Estimates from a network trained on simulations for possibly hypothetical materials:

## Ba0.5Sr0.5HfO3/Ba0.5Ca0.5Hf0.75Ge0.25O3 on SrZr0.25Sn0.75O3(001)
an ML model of a dielectric-dependent hybrid + SOC results
remark: this method failed a lab check
CBM of Ba0.5Ca0.5Hf0.75Ge0.25O3 relative to Ba0.5Sr0.5HfO3: 0.25 eV